# ML estimates for possibly hypothetical materials (not first-principles results)

ML-r²SCAN gives CoGaAl2 (space group P63cm) an unscreened plasma frequency of 3.17 eV.

ML-r2SCAN+rVV10 with HSE06 band edges gives rhombohedral GeSb<sub>2</sub>Te<sub>4</sub>(0001) grown on hexagonal SrIn<sub>2</sub>P<sub>2</sub>(0001) a valence-band edge of GeSb<sub>2</sub>Te<sub>4</sub> above that of SrIn<sub>2</sub>P<sub>2</sub> of 0.00 eV.